Compound & Symmetry & Theory & me* (∥ ab) [mₑ] \\
\hline
MgTiSi(PO4)3 & #161 & ML-r2SCAN+U & 26.0 \\
La2GeBr2 & #164 & ML-r2SCAN+rVV10 & 0.281 \\
cesium lithium chromate (CsLiCrO4) & #159 & ML-r2SCAN & 13.3 \\
Cs2BaYbSb2 & #115 & ML-r2SCAN+rVV10 & 0.57 \\
NaCaBi & #189 & ML-r2SCAN+rVV10 & 0.119 \\
Ba2Bi2Se5 & #164 & ML-r2SCAN+rVV10 & 0.173 \\
RbSc(SO4)2 & #148 & ML-r2SCAN & 5.6 \\
RbAuS2 & #127 & ML-r2SCAN+rVV10 & 2.14 \\
Sr3La2Ti2Nb2O15 & #164 & ML-r2SCAN & 1.06 \\
LuSb2O4I & #123 & ML-r2SCAN & 0.193 \\
AgV(CO4)2 & #148 & ML-r2SCAN+U & 2.08 \\
NiHfTeO6 & #150 & ML-r2SCAN+U & 0.54 \\